Machine-learning estimates, not calculations

When the Cd_In substitutional defect immediately neighbouring the Li interstitial in InGaZnO4 (P2/m) (an ordered alloy) is calculated with ML-predicted HSE06, the energy released by the reaction Cd_In(0) + Li_i(+1) → Cd_In–Li_i(+1) is 0.17 eV.

We ran ML-predicted HSE06 on a single Se atom replacing O paired with the Fe-on-Si substitution at nearest-neighbour distance in alpha-quartz SiO2 (P3221) and found that its defect-pair binding energy for Fe_Si(+1) + Se_O(+2) → Fe_Si–Se_O(+3) is 2.24 eV.

We ran surrogate HSE06 on K substituting for Si next to a Ni_i interstitial in diamond cubic Si and found that its binding energy (positive if they attract) (Fermi level at the conduction band's bottom) is 0.72 eV.

We ran ML-estimated HSE06 on the Nb_Ga-V_Ga complex in beta-Ga2O3 (C2/m) and found that its binding energy (positive if they attract) (Nb_Ga(+2) + v_Ga(0) → Nb_Ga–v_Ga(+2)) is 0.82 eV.

When one Mg atom in place of a host Si atom with one Cr atom in an interstitial position as its nearest neighbour in 4H-SiC is calculated with ML-HSE06, the binding energy (positive if they attract) (Mg_Si(-1) + Cr_i(+2) → Mg_Si–Cr_i(+1)) is 2.24 eV.

We ran ML-predicted HSE06 on the first-neighbour pair formed by substitutional Y on the Hf site and Mn at a site normally held by Hf in monoclinic HfO2 and found that its complex binding energy for total charge 0 is 0.43 eV.

When the Be_Ga-K_Ga pair in zinc-blende GaAs is calculated with ML-predicted HSE06, the charge-conserving binding energy for Be_Ga(-1) + K_Ga(0) + h⁺ → Be_Ga–K_Ga(0) is 0.66 eV.

We ran ML-predicted HSE06 on the P-on-O substitution paired with one Fe atom in an interstitial position at nearest-neighbour distance in alpha-Al2O3 (R-3c) and found that its binding energy of the complex formed via P_O(-1) + Fe_i(0) → P_O–Fe_i(-1) is 0.59 eV.